A fitted model's guesses for real and hypothetical materials (not first-principles results)

Task: estimate the ML-r2SCAN result for Ti4Ta3N8 (P-1).
Answer: estimated energy band gap 0.00 eV